amorphous Si0.38Al0.37Y0.25O0.676N0.676 by ML-r²SCAN+rVV10 (remark: a learned potential made the glass) -> energy of formation -2.31 eV atom⁻¹
amorphous 71CaO-21.5ZnO-7.5Nb2O5 (mol%) by ML-r²SCAN+rVV10 (remark: a learned potential made the glass) -> energy of formation -2.83 eV atom⁻¹